Surrogate-model predictions

- zinc-blende ZnSe (F-43m), C on Zn's site next to interstitial Fe: ML-HSE06 complex binding energy for C$_\text{Zn}^{0}$ + Fe$_\text{i}^{+1}$ ⇌ (C$_\text{Zn}$–Fe$_\text{i}$)$^{+1}$ (positive means attraction) 1.11 eV
- β-Si$_{3}$N$_{4}$, yttrium–silicon complex (YSi–SiN): estimated HSE06 complex binding energy for Fermi energy at mid-gap (positive means attraction) 0.72 eV
- rutile SnO2 (P42/mnm), Ba on Sn's site next to interstitial K: ML-estimated HSE06 complex binding energy for Ba$_\text{Sn}^{0}$ + K$_\text{i}^{+1}$ ⇌ (Ba$_\text{Sn}$–K$_\text{i}$)$^{+1}$ (positive means attraction) 0.55 eV
- InGaZnO4 (P2/m), Fe on Zn's site next to Mn on Zn's site, an ordered alloy: surrogate HSE06 complex binding energy for neutral defects (positive means attraction) 0.08 eV
- monoclinic HfO$_{2}$, manganese–lutetium complex (Mn$_\text{i}$–Lu$_\text{Hf}$): surrogate HSE06 complex binding energy for Lu$_\text{Hf}^{-1}$ + Mn$_\text{i}^{+3}$ ⇌ (Lu$_\text{Hf}$–Mn$_\text{i}$)$^{+2}$ (positive means attraction) 0.97 eV
- 2H-MoS$_{2}$, manganese–chlorine complex (MnMo–ClS): ML-estimated HSE06 complex binding energy for Cl$_\text{S}^{0}$ + Mn$_\text{Mo}^{-1}$ ⇌ (Cl$_\text{S}$–Mn$_\text{Mo}$)$^{-1}$ (positive means attraction) 0.44 eV
- low quartz (SiO$_{2}$), potassium–vacancy complex (K$_\text{i}$–V$_\text{Si}$): surrogate HSE06 complex binding energy for V$_\text{Si}^{-4}$ + K$_\text{i}^{+1}$ ⇌ (V$_\text{Si}$–K$_\text{i}$)$^{-3}$ (positive means attraction) 5.21 eV
- θ-Al$_{2}$O$_{3}$ (C2/m), hydrogen–arsenic complex (H$_\text{i}$–As$_\text{Al}$): ML-estimated HSE06 complex binding energy for As$_\text{Al}^{+2}$ + H$_\text{i}^{+1}$ ⇌ (As$_\text{Al}$–H$_\text{i}$)$^{+3}$ (positive means attraction) -1.21 eV
- c-Si, potassium–tantalum complex (K$_\text{i}$–Ta$_\text{Si}$): ML-estimated HSE06 complex binding energy for Ta$_\text{Si}^{0}$ + K$_\text{i}^{+1}$ ⇌ (Ta$_\text{Si}$–K$_\text{i}$)$^{+1}$ (positive means attraction) 0.2 eV
- diamond-cubic Ge, fluorine–zirconium complex (F$_\text{i}$–Zr$_\text{Ge}$): ML-predicted HSE06 complex binding energy for Fermi energy at the conduction band edge (positive means attraction) 0.58 eV
- CuAu-I ordered InGaAs$_{2}$ (P$\bar{4}$m2), potassium–carbon complex (KIn–CIn), ordered alloy structure: ML-HSE06 complex binding energy for C$_\text{In}^{+1}$ + K$_\text{In}^{-2}$ ⇌ (C$_\text{In}$–K$_\text{In}$)$^{-1}$ (positive means attraction) 1.16 eV
- alpha-SnO (P4/nmm), Ga on Sn's site next to W on Sn's site: surrogate HSE06 complex binding energy for Ga$_\text{Sn}^{-1}$ + W$_\text{Sn}^{+2}$ ⇌ (Ga$_\text{Sn}$–W$_\text{Sn}$)$^{+1}$ (positive means attraction) 0.54 eV